Task: estimate the ML-RPBE result for the (001) surface plane of LaCo6Fe5 (#71).
Answer: E_ads(H) from RPBE -0.49 eV

Task: estimate the ML-r²SCAN+D4 result for CuScHf3Ge4Se12 (P21).
Answer: heat of formation -0.96 eV/atom